* orthorhombic AsPO5 (space group P212121): ML-r2SCAN+rVV10 bulk modulus B0 119 GPa
* orthorhombic indium cobalt tin antimonide In7Co3Sn13Sb6 (space group Amm2): ML-r²SCAN bulk modulus B0 55 GPa
* monoclinic Ga2GeSiN4 (space group P21): ML-r²SCAN bulk modulus B0 173 GPa
* rhombohedral YOF (space group R-3m): ML-r²SCAN bulk modulus B0 147 GPa
* monoclinic Yb2Mo intermetallic (space group C2/c): ML-r²SCAN bulk modulus B0 46 GPa
* orthorhombic scandium titanium antimonide Sc3TiSb4 (space group Cmmm): ML-r2SCAN+rVV10 bulk modulus B0 77 GPa
* orthorhombic calcium holmium nitride CaHoN4 (space group Immm): ML-r²SCAN bulk modulus B0 105 GPa
* rhombohedral silver niobium nitride AgNbN2 (space group R-3m): ML-r2SCAN+rVV10 bulk modulus B0 187 GPa